Calculated results with some random noise added

{"formula": "hexagonal GeO2", "case": "V(O)-P(Ge)", "xc": "approximate HSE", "remark": "P_Ge–v_O(+3) has rearranged away from the named sites; P_Ge–v_O(+3) may not be converged", "pairing energy for Fermi level at the host's own trapped hole's level (> 0 is attractive) [eV]": -1}
{"formula": "monoclinic Ga2O3", "case": "N(O)-C(O)", "xc": "approximate HSE", "remark": "the host may rearrange around C_O(+2)", "pairing energy for C(O)^{2+} + N(O)^{-} -> (C(O)-N(O))^{+} (> 0 is attractive) [eV]": 2.91}
{"formula": "molybdenite (MoS2)", "sg": "P6_3/mmc", "case": "W(Mo)-F(S)", "xc": "approximate HSE", "pairing energy for F(S)^{-} + W(Mo)^{0} -> (F(S)-W(Mo))^{-} (> 0 is attractive) [eV]": -0.25}
{"formula": "HfZrO4", "sg": "Pc", "case": "Sr on Hf's site next to Ti on Hf's site, an ordered alloy", "xc": "approximate HSE", "pairing energy for Sr(Hf)^{2-} + Ti(Hf)^{-} -> (Sr(Hf)-Ti(Hf))^{3-} (> 0 is attractive) [eV]": -0.28}
{"formula": "monoclinic HfO2", "sg": "P2_1/c", "case": "Sc(Hf)-Mg(Hf)", "xc": "approximate HSE", "remark": "the host may rearrange around Mg_Hf–Sc_Hf(+2); the host may rearrange around Mg_Hf(+1); the host may rearrange around Sc_Hf(+1)", "pairing energy for Mg(Hf)^{+} + Sc(Hf)^{+} -> (Mg(Hf)-Sc(Hf))^{2+} (> 0 is attractive) [eV]": 0.69}
{"formula": "diamond cubic Si", "case": "P(Si)-Ga(Si)", "xc": "approximate HSE", "pairing energy for neutral defects (> 0 is attractive) [eV]": 2.03}
{"formula": "3C-SiC", "case": "N(C)-N(C)", "xc": "approximate HSE", "pairing energy for N(C)^{+} + N(C)^{+} -> (N(C)-N(C))^{2+} (> 0 is attractive) [eV]": -0.27}
{"formula": "2H-WSe2", "sg": "P6_3/mmc", "case": "V(Se)-Ta(W)", "xc": "approximate HSE", "pairing energy for Ta(W)^{-} + V(Se)^{0} -> (Ta(W)-V(Se))^{-} (> 0 is attractive) [eV]": -0.12}
{"formula": "θ-Al2O3", "sg": "C2/m", "case": "Ga on Al's site next to interstitial H", "xc": "approximate HSE", "pairing energy for E_F = E_v + E_g/2 (> 0 is attractive) [eV]": 0.23}
{"formula": "cubic MgO", "sg": "Fm-3m", "case": "Ga(Mg)-Ga(Mg)", "xc": "approximate HSE", "pairing energy for Ga(Mg)^{-} + Ga(Mg)^{-} -> (Ga(Mg)-Ga(Mg))^{2-} (> 0 is attractive) [eV]": 0.09}
{"formula": "wurtzite ZnO", "sg": "P6_3mc", "case": "V(O)-Li(Zn)", "xc": "approximate HSE", "remark": "Li_Zn probably holds its hole too weakly here", "pairing energy for Li(Zn)^{-} + V(O)^{0} -> (Li(Zn)-V(O))^{-} (> 0 is attractive) [eV]": 0.13}
{"formula": "cubic Y2O3", "sg": "Ia-3", "case": "V(O)-N(O)", "xc": "approximate HSE", "pairing energy for N(O)^{-} + V(O)^{0} -> (N(O)-V(O))^{-} (> 0 is attractive) [eV]": 0.25}
{"formula": "ZB GaAs", "case": "S(As)-Cu(Ga)", "xc": "approximate HSE", "pairing energy for E_F = E_v + E_g/2 (> 0 is attractive) [eV]": 0.98}
{"formula": "wurtzite AlN", "sg": "P63mc", "case": "O on N's site next to interstitial N", "xc": "approximate HSE", "remark": "O_N–N_i(-2) has rearranged away from the named sites", "pairing energy for O(N)^{+} + N(i)^{3-} -> (O(N)-N(i))^{2-} (> 0 is attractive) [eV]": 4.15}
{"formula": "monoclinic InGaZnO4", "sg": "P2/m", "case": "V(O)-Al(Ga), modeled as an ordered alloy", "xc": "approximate HSE", "pairing energy for p-type limit, E_F = E_v (> 0 is attractive) [eV]": 0.09}
{"formula": "zinc blende InP", "sg": "F-43m", "case": "V(P)-V(In)", "xc": "approximate HSE", "remark": "v_In can rearrange into a lower defect", "pairing energy for V(In)^{-} + V(P)^{+} -> (V(In)-V(P))^{0} (> 0 is attractive) [eV]": 2.29}